Estimates, from a fitted model

ML-estimated fundamental band gap [eV]:
Fe2SiSe3.85Te0.15 | 0.82
K2Mg2In12O21 | 3.43
CBr3 | 3.72
SnTe0.03S0.97 [P2_13] | 1.25
BaNb2V2O11 | 2.09
Sm0.75Lu0.25FeO3 | 1.97
K0.5Rb1.5MgGe3S8 | 3.10
F2 | 6.13